According to ML-r2SCAN with HSE06 band edges, nitrogen substituting for oxygen in AgMgAsO4 (I-4) (remark: further charges may be stable) has a transition level above valence band (0/-1) of 2.43 eV.
According to ML-HSE06, copper on the scandium site in Cu2ScO4 (C2/c) (remark: further charges may be stable) has a transition level above valence band (0/-1) of 0.82 eV.
At the ML-r2SCAN+rVV10 with HSE06 band edges level, nitrogen substituting for oxygen in TeSe3O (P1) (remark: further charges may be stable) shows a transition level above valence band (0/-1) of 0.22 eV.
According to ML-r2SCAN with HSE06 band edges, a titanium monovacancy in Cu2TiSe3 (C2/m) (remark: further charges may be stable) has a transition level above valence band (0/-1) of 0.04 eV.
At the ML-DD-RSH-CAM level, a sulfur monovacancy in NaY2PS2 (P-3m1) (remark: further charges may be stable) shows a transition level above valence band (0/-1) of 2.06 eV.
According to ML-r2SCAN with HSE06 band edges, Cl on Se's site in LiAsSe2 (Cc) (remark: further charges may be stable) has a transition level above valence band (0/-1) of 1.05 eV.
At the ML-r2SCAN+rVV10 with HSE06 band edges level, tin substituting for bismuth in Bi2Se3 (bismuth selenide) (P-1) (remark: further charges may be stable) shows a transition level above valence band (0/-1) of 0.49 eV.
According to ML-HSE06, fluorine substituting for sulfur in Ce3Mg4NpTl4Te3S9 (P-1) (remark: further charges may be stable) has a transition level above valence band (0/-1) of 1.68 eV.
At the ML-DD-RSH-CAM level, O vacancy in HfGe2O6 (C2/c) (remark: further charges may be stable) shows a transition level above valence band (0/-1) of 6.73 eV.
At the ML-HSE06 level, C on N's site in Al7BN8 (Cm) (remark: further charges may be stable) shows a transition level above valence band (0/-1) of 1.93 eV.
At the ML-HSE06 level, titanium substituting for zirconium in Mg4ZrN4 (P-1) (remark: further charges may be stable) shows a transition level above valence band (0/-1) of 2.59 eV.
According to ML-DD-RSH-CAM, germanium substituting for aluminum in Al2SiO5 (P-1) (remark: further charges may be stable) has a transition level above valence band (0/-1) of 7.20 eV.